# Machine-learning estimates for materials that may not exist (not first-principles results)

Fm-3m DyH2(111) on P63/mmc BN(0001) by ML-r2SCAN+rVV10 with HSE06 band edges (remark: this method failed a lab check; 4f levels left out) -> ΦBn 1.35 eV
interface of GaAs with Hg0.1875Cd0.5Mg0.3125Se on a (001) InP substrate by ML-HSE06 + SOC (remark: this method failed a lab check) -> VBO (first layer − the second layer) 0.95 eV
R-3m BaNiF6(10-10) on P21/c BaO2H2(10-1), fit 2 by ML-r2SCAN+rVV10 (remark: this method failed a lab check) -> work of separation 0.76 J m-2
RhAu2Zn3 (P4/mmm, No. 123), (100) slab by ML-DFT-r2SCAN -> work function φ 4.36 eV
CaB3O5(OH) (Pna21) by ML-GW (G0W0 from r2SCAN) -> estimated electronic band gap 9.10 eV
VMn3Ir4 (Pmmm) by ML-DFT-r2SCAN -> bulk modulus B 228 GPa
K3NpO4(OH)2·3H2O (C2/c, No. 15) by ML-DFT-r2SCAN -> static relative permittivity 7.2
Cr3Ge/BAs(001) contact by ML-DFT-r2SCAN -> interfacial energy per unit area (γ_int) 1.83 J m-2
NiTe2/GaTe monolayer contact by ML-r2SCAN+rVV10 with HSE06 band edges (remark: this method failed a lab check) -> ΦBn 0.92 eV
Ca3Si2As4 (C2/c) by ML-r2SCANh -> ε∞ 8.5
a-ZrO2 with a NbAu metal gate by ML-DFT-r2SCAN (remark: a learned potential made the glass; this method failed a lab check) -> eWF 4.20 eV
interface of LaScO3 with Sr0.5Ba0.5TiO3 on a (001) KTaO3 substrate by an ML model of a dielectric-dependent hybrid + SOC (remark: this method failed a lab check) -> CBO (second layer − the first layer) -2.70 eV
BaSr3Mg8N8 (P2/m, No. 10) by ML-r2SCAN, without spin-orbit coupling, over all directions -> effective mass of electrons 0.42 m_e
a-HfO2 with a crystalline Nb3TaN4 metal gate, with 7 O/nm² at the interface by ML-DFT-r2SCAN (remark: a learned potential made the glass; this method failed a lab check) -> eWF 5.25 eV
Rb2BaCl4 (R3m, No. 160) by ML-r2SCAN+rVV10 -> mh* 5.7 m_e
BaPt2Sb2 (P4/nmm) by ML-DFT-r2SCAN -> bare plasma frequency ωpl 4.10 eV
Ce6Mg23C (Fm-3m, No. 225), (111) slab by ML-DFT-r2SCAN -> work function φ 3.38 eV
parawollastonite-type CdSiO3, vacancy on the O sublattice by ML-DFT-HSE06 (remark: further charges may be stable) -> trap level Et − Ev (−1/0) 4.58 eV
AgAlS2 (I-42d, No. 122), Al on the S site by ML-r2SCAN with HSE06 band edges (remark: further charges may be stable) -> trap level Et − Ev (−1/0) 2.35 eV
LiH2PO3 (Cmcm) by ML-r2SCAN+U and HSE06 -> static relative permittivity 4.74
Na3H26C13N5O15 (P-3m1, No. 164), vacancy on the O sublattice, in the growth that favours it most by ML-r2SCAN with HSE06 band edges (remark: further charges may be stable) -> formation energy (EF = Eg/2) 1.74 eV
CdIn2Te4 (P2/c, No. 13), at 300 K by ML-r2SCAN+rVV10 -> κL (isotopically pure) 1.56 W m⁻¹ K⁻¹
Sn3WO6 (R3, No. 146) by ML-r2SCAN+rVV10 -> estimated electronic band gap 1.76 eV
TbInZrS5 (Cmc2_1, No. 36), neutral vacancy on the S sublattice, S-rich by ML-r2SCAN+rVV10 -> formation enthalpy 2.15 eV
Cu in Au at 650 K by ML-DFT-r2SCAN -> segregation free energy at grain boundaries (ΔF_seg) -0.15 eV
PrCu2Al2 (C2/m, No. 12), (31-1) slab by ML-DFT-r2SCAN -> CH3 adsorption energy (r2SCAN) 0.16 eV
NaYBr4 (P2/c, No. 13), (100) slab by ML-DFT-r2SCAN -> VBM depth below vacuum 7.59 eV
Cs4ScAs2Pb2Br17 (P-1) by ML-r2SCAN+rVV10 -> E_f -1.34 eV/atom
Mn6H6CdN4O4 (Pm) by ML-r2SCAN+rVV10 -> bulk modulus B 54 GPa
BaAgSeF (P4/nmm), N on Se's site by ML-r2SCAN with HSE06 band edges (remark: further charges may be stable) -> trap level Et − Ev (0/+1) 0.34 eV
melt-quenched amorphous SnO2-ZnO-Al2O3-Ga2O3 (27.5 mol% ZnO, 7.7 mol% Al2O3 and 2.2 mol% Ga2O3, balance SnO2) by ML-r2SCAN+rVV10 (remark: a learned potential made the glass) -> Young's modulus of elasticity 126 GPa
La2MgRu2 (Immm) by ML-DFT-r2SCAN -> E_f -0.14 eV/atom